Estimates from a network trained on simulations for possibly hypothetical materials

[ML-HSE06] CaMgSi [Pnma, #62], In-on-Mg substitution (In_Mg) (remark: further charges may be stable): acceptor ionization energy (0/-) = 0.33 eV
[ML-r²SCAN+rVV10] Im-3m Li(110) on I4/mmm Bi2O2Se(101) (remark: this method failed a lab check): interfacial work of separation = 1.95 J m⁻²
[ML-r2SCAN] Y16W7ReO48 [P1, #1]: clamped-ion permittivity ε∞ computed with the r2SCAN functional = 4.67
[ML-PBEsol] MnTaB2 [Amm2, #38]: bulk resistivity at room temperature = 26.7 μΩ·cm